Values estimated by a neural network for real and hypothetical materials (not calculations):

Task: estimate the ML-HSE06 on a learned potential's paths result for Zn vacancy hopping in Zn2AlNbS6 [C2/m] (ion charge: 2, path: the easiest).
Answer: activation energy for migration 0.8 eV

Q: What does ML-r2SCAN give for Hf4Ta4Co3Cu2Au3 [Pmmn]?
A: The Drude plasma frequency is 2.4 eV.

Task: estimate the ML-r2SCAN result for the (101) surface of ScZn4Au4 [I4/mmm].
Answer: surface energy γ 1.1 J/m²

Task: estimate the ML model of the study of a defect (r2SCAN, against HSE06's band edges, with one trapped carrier's self-interaction removed) result for O on S's site in MgHgZn2S4 [P-4m2] (remark: further charges may be stable).
Answer: defect formation energy for a midgap Fermi level, minimized over the allowed atomic chemical potentials 1.4 eV

Task: estimate the ML-RPBE result for a (11-20)-oriented Ru2TiAl surface [P63/mmc].
Answer: adsorption energy of atomic hydrogen at the GGA-RPBE level -0.7 eV

Task: estimate the ML-r2SCAN result for LuMnAl2 [Cmcm].
Answer: Drude plasma frequency 3.6 eV

Task: estimate the ML-r2SCAN+rVV10 result for the tetragonal Sn (101)/orthorhombic perovskite SrRuO3 (010) interface (remark: this method failed a lab check).
Answer: interfacial work of separation 1.9 J/m²

Q: What does an ML model of a learned potential give for glassy Ge0.17Si0.15As0.09Se0.59?
A: The mass density (ρ) is 3.8 g cm⁻³.

Task: estimate the ML-r2SCAN result for LiSbTe2 [P-1] (remark: without LO-TO splitting).
Answer: highest phonon wavenumber at q = 0 (without LO–TO splitting) 239 1/cm

Q: What does ML-r2SCAN+rVV10 give for the tetragonal CdZnTe2 (100) [zincblende (110)]/orthorhombic BaTiO3 (010) interface (remark: this method failed a lab check)?
A: The interfacial work of separation is 0.6 J/m².

Task: estimate the ML-r2SCAN result for Au4RuCu [P4/mmm].
Answer: modulus of rigidity 34 GPa

Q: What does an ML model of the study of adsorption in HSE06+D4 (starting from r2SCAN+rVV10's structures) give for a (10-10)-oriented MgBe8C3N2 surface [P-3m1]?
A: The adsorption energy E_ads of CO calculated using HSE06 with the D4 dispersion correction is -1.4 eV.